Surrogate-model predictions

crystal; symmetry; system; functional; remark; result
GaP; F-43m; As migration by the vacancy mechanism, zinc-blende, on P's site, paired with a vacancy of P, charge +3; ML-predicted DFT-r2SCAN; -; migration barrier 2.34 eV
B1 magnesium oxide; -; Y(Mg)-K(i); ML-estimated DFT-HSE06; shallow levels aren't counted; trap level Et − Ev (2+/+) 5.94 eV
diamond-cubic Ge; Fd-3m; Bi on Ge's site next to a vacancy of Ge; ML-predicted DFT-HSE06; -; binding energy of the complex (> 0 is attractive) for Bi(Ge)^• + V(Ge)′′′′ -> (Bi(Ge)–V(Ge))′′′ 1.75 eV
zinc-blende GaSb; F-43m; Ga on Sb's site next to Sn on Ga's site; estimated DFT-HSE06; -; binding energy of the complex (> 0 is attractive) for EF at the VBM 0.57 eV
HfO2; Pca21; interstitial Be next to interstitial Mn; ML-DFT-HSE06; shallow levels aren't counted; trap level Et − Ev (+/−) 4.57 eV
HZO; No. 7; B(Zr)-Li(i), ordered alloy; ML-estimated DFT-HSE06; shallow levels aren't counted; trap level Et − Ev (+/0) 0.91 eV
hafnium silicate; No. 141; Be(Si)-Mo(Hf); ML-estimated DFT-HSE06; shallow levels aren't counted; trap level Et − Ev (2−/3−) 5.86 eV
2H-MoS2; P63/mmc; Sr on Mo's site next to interstitial Na; estimated DFT-HSE06; shallow levels aren't counted; trap level Et − Ev (0/−) 0.29 eV
wurtzite gallium nitride; No. 186; I(N)-Be(i); ML-DFT-HSE06; -; binding energy of the complex (> 0 is attractive) for neutral defects 0.59 eV
sapphire (aluminum oxide); -; Be(Al)-V(Al); ML-estimated DFT-HSE06; -; binding energy of the complex (> 0 is attractive) for Be(Al)^• + V(Al)^•• -> (Be(Al)–V(Al))^••• 0.23 eV
Mo; Im-3m; O migration by the vacancy mechanism, bcc, on Mo's site, paired with a vacancy of Mo; estimated DFT-r2SCAN; -; migration barrier 1.31 eV
indium phosphide; No. 216; selenium hopping between interstitial positions, zinc-blende, +2 charge state; estimated DFT-r2SCAN; -; migration barrier 1.3 eV
zincblende SiGe; -; Mg(Si)-Co(i), ordered alloy; ML-estimated DFT-HSE06; shallow levels aren't counted; trap level Et − Ev (0/−) 0.14 eV
scandia; No. 206; platinum hopping between interstitial positions, bixbyite, +2 charge state; ML-estimated DFT-r2SCAN; -; migration barrier 1.89 eV
C; Fd-3m; Be on C's site next to Be on C's site; ML-estimated DFT-HSE06; -; binding energy of the complex (> 0 is attractive) for Be(C)^× + Be(C)^• -> (Be(C)–Be(C))^• 4.34 eV
gallium(III) oxide; No. 12; diffusion of the I(O)-V(O) complex, β-phase, -1 charge state; ML-estimated DFT-r2SCAN; -; migration barrier 4.13 eV
4H-silicon carbide; No. 186; pair made of a sulfur-on-silicon substitution and a vanadium-on-silicon substitution; ML-estimated DFT-HSE06; -; binding energy of the complex (> 0 is attractive) for S(Si)^× + vanadium(Si)′ -> (S(Si)–vanadium(Si))′ 0.56 eV
diamond cubic silicon; -; pair made of a nitrogen substitutional and a vanadium substitutional; ML-DFT-HSE06; shallow levels aren't counted; trap level Et − Ev (0/−) 1.09 eV
2H-tungsten disulfide; No. 194; Mo(W)-F(i); ML-estimated DFT-HSE06; -; binding energy of the complex (> 0 is attractive) for neutral defects -0.07 eV
tetragonal STO; No. 140; Sb(Sr)-Sn(Sr); ML-predicted DFT-HSE06; shallow levels aren't counted; trap level Et − Ev (+/−) 3.18 eV
baddeleyite (zirconium dioxide); -; Y(Zr)-Mn(i); ML-DFT-HSE06; shallow levels aren't counted; trap level Et − Ev (0/−) 3.7 eV
In2O3; Ia-3; Ge migration by the interstitial mechanism, bixbyite, charge +4; ML-predicted DFT-HSE06; -; migration barrier 1.58 eV
wurtzite ZnO; P63mc; Na on Zn's site next to interstitial Be; surrogate DFT-HSE06; -; binding energy of the complex (> 0 is attractive) for Na(Zn)′ + Be(i)^•• -> (Na(Zn)–Be(i))^• 1.58 eV
hexagonal La2O3; P-3m1; Cl on O's site next to Zr on La's site; ML-DFT-HSE06; -; binding energy of the complex (> 0 is attractive) for Cl(O)′ + Zr(La)′ -> (Cl(O)–Zr(La))′′ 0.75 eV